# Neural-network predictions for known or invented materials

crystal  functional  n-type Schottky barrier [eV]
LaPO$_4$(001) covered by Ni(001)  ML-r2SCAN+rVV10 with HSE06 band edges  3.2
SnO2-terminated BaSnO$_3$(001) covered by Co(0001)  ML-r2SCAN+rVV10 with HSE06 band edges  -0.1
SrO(110) covered by Au(111)  ML-r2SCAN+rVV10 with HSE06 band edges  2.5
LiF(001) covered by Cd(0001)  ML-r2SCAN+rVV10 with HSE06 band edges  5.9
KCl(001) covered by Pt(111)  ML-r2SCAN+rVV10 with HSE06 band edges  3.7
RuAl(110) on LaInO3(001) (orthorhombic perovskite structure)  ML-r2SCAN+rVV10 with HSE06 band edges  1.4
ZnO(10$\bar{1}$0) covered by CuAu(101)  ML-r2SCAN+rVV10 with HSE06 band edges  0.4
Pt3Sn(111) on NaF(110) (rock salt structure)  ML-r2SCAN+rVV10 with HSE06 band edges  3.9
YPO$_4$(100) covered by Os(0001)  ML-r2SCAN+rVV10 with HSE06 band edges  3.9
NaTaO$_3$(010) covered by Ru(0001)  ML-r2SCAN+rVV10 with HSE06 band edges  0.5
YVO$_4$(100) covered by TiN(001)  ML-r2SCAN+rVV10 with HSE06 band edges  0.2
CaO(110) covered by Ga(010)  ML-r2SCAN+rVV10 with HSE06 band edges  1.7
MgO(110) covered by Fe(110)  ML-r2SCAN+rVV10 with HSE06 band edges  2.8
TiO2-terminated BaTiO$_3$(001) covered by Ru(0001)  ML-r2SCAN+rVV10 with HSE06 band edges  0.2
CuAu(101) on Al2O3(100) (β-gallia structure)  ML-r2SCAN+rVV10 with HSE06 band edges  3.1
ZnO(11$\bar{2}$0) covered by Rh(001)  ML-r2SCAN+rVV10 with HSE06 band edges  0.4